To the reader: each result here is what a machine-learned model estimates the named functional would give, not a calculation or measurement. Some random noise has been added.

Applied to the defect in Ge (Fd-3m) made by adding the H interstitial to a cluster of four Ga substituted next to a vacancy, ML-HSE06 gives the sequential binding energy (energy with which the preformed neutral cluster holds one further neutral interstitial) as 2.12 eV.
The predicted binding energy (separated minus paired, all defects neutral) for the Li_Ge substitutional defect adjacent to Co occupying one Ge site in Ge, using ML-HSE06, is 1.3 eV.
In ML-HSE06, the interstitial trapping energy associated with a single Ni interstitial trapped by the dopant-decorated vacancy Ga3V in germanium (remark: all defects neutral) is 2.62 eV.
What does ML-HSE06 give for the pair dissociation energy (energy needed to split the neutral pair into isolated neutral defects) of Si (Fd-3m) containing a single Mo interstitial and a substitutional Zn atom as nearest neighbours? about 2.49 eV.
The ML-HSE06 prediction for the interstitial trapping energy (energy before capture minus energy after, neutral charge states throughout) of interstitial Ta bound to a cluster of one Se substituted next to a vacancy in silicon is about 3.18 eV.
Checked the ML-HSE06 pair binding energy for the nearest-neighbour pair of interstitial Cl and Sb occupying one Si site in silicon (remark: all defects neutral) and got about 0.72 eV.
For the Al_i defect held at the dopant-decorated vacancy ZnV in germanium (remark: all defects neutral), the ML-HSE06 interstitial-to-cluster binding energy is 4.7 eV.
In this work, the binding energy for Ti occupying one Si site and interstitial Al on neighbouring sites in silicon (remark: all defects neutral) at the ML-HSE06 level is about 1.5 eV.
The value we adopt for the ML-HSE06 pairwise binding energy of substitutional Ag on the Si site immediately neighbouring Sn on the Ge sublattice in SiGe, ordered as zinc blende (the real alloy is random) (remark: all defects neutral) is 0.0 eV.
The predicted interstitial trapping energy (energy before capture minus energy after, neutral charge states throughout) for a complex of one vacancy and two Be on adjoining lattice sites in silicon with interstitial Ru attached, using ML-HSE06, is 2.9 eV.
